Surrogate-model predictions (not first-principles results).

We ran ML-r²SCAN on tetragonal Hf2NbRh in P4/mmm and found that its Debye sound velocity v_D is 2.24 km/s.